A fitted model's guesses for materials that may not exist

Formula; Symmetry; Theory; Bulk modulus (K) [GPa]
thorium iron phosphide (ThFe6P4); P-6m2; ML-DFT (r2SCAN); 122
CaTi4Cl2F6; C2/m; ML-DFT (r2SCAN); 37
Rh-Pt-In-Al compound RhPtInAl; F-43m; ML-DFT (r2SCAN); 173
TlSb2F10; Cc; ML-r2SCAN+rVV10; 17